Surrogate-model predictions

Q: What does surrogate r2SCAN+rVV10 give for monoclinic MoO2(100) on top of orthorhombic SiSe2(100) (remark: this method failed a lab check: work of separation)?
A: The work of separation W_sep is 0.36 J/m2.

Q: What does surrogate r2SCAN+rVV10 give for Fd-3m YPt2(110) on Pmc21 AlGaN2(100) [wurtzite (11-20)] (remark: this method failed a lab check: work of separation)?
A: The work of separation W_sep is 2.17 J/m2.